Q: What does ML-DFT-HSE06 give for tetragonal Li₂₄RhTi₃Mo₄S₃₂ (I-42m)?
A: The predicted band gap is 1.32 eV.

Task: estimate the ML-GW (G0W0@r2SCAN) result for orthorhombic Gd₃InO₃N₂ (Pnma).
Answer: predicted band gap 2.45 eV

Q: What does ML-DFT-HSE06 give for monoclinic CeICl₃ (C2/m)?
A: The predicted band gap is 1.35 eV.

Task: estimate the ML-G0W0 with spin-orbit coupling result for cubic TiRhAl (F-43m).
Answer: predicted band gap 0.55 eV

Q: What does ML-DFT-HSE06 give for monoclinic Y₂MgNiO₆ (P2₁/c)?
A: The predicted band gap is 3.12 eV.

Task: estimate the ML-DFT-HSE06 result for monoclinic KAl₂SnBi₃ (C2/c).
Answer: predicted band gap 0.21 eV

Task: estimate the ML-DD-r2SCANH with spin-orbit coupling result for orthorhombic LaTeBr (Pnma).
Answer: predicted band gap 1.81 eV

Task: estimate the ML-DFT-HSE06 result for Zn2(OH)3F (Pnma).
Answer: predicted band gap 4.79 eV

Task: estimate the ML-DFT-HSE06 result for monoclinic La₃TaV₂O₉ (P2₁/c).
Answer: predicted band gap 2.23 eV

Task: estimate the ML-DFT-HSE06 result for triclinic barium pyroarsenate (P-1).
Answer: predicted band gap 5.67 eV

Q: What does ML-DD-r2SCANH with spin-orbit coupling give for monoclinic In₂Fe₅TeO₁₂ (Cc)?
A: The predicted band gap is 1.68 eV.

Q: What does ML-DFT-HSE06 give for monoclinic Ba₁₅SrAgPd₅Pt (C2/m)?
A: The predicted band gap is 0.00 eV.

Q: What does ML-DFT-HSE06 give for orthorhombic SrNb₂O₄ (Pmmn)?
A: The predicted band gap is 1.89 eV.

Q: What does ML-DFT-HSE06 give for orthorhombic K₂Cu₂GeS₄ (Pmmm)?
A: The predicted band gap is 2.59 eV.

Task: estimate the ML-DFT-HSE06 result for trigonal KB₂C₈ (P-31m).
Answer: predicted band gap 0.00 eV

Q: What does ML-DFT-HSE06 give for rhombohedral H₆CoBr₈ (R-3m)?
A: The predicted band gap is 2.11 eV.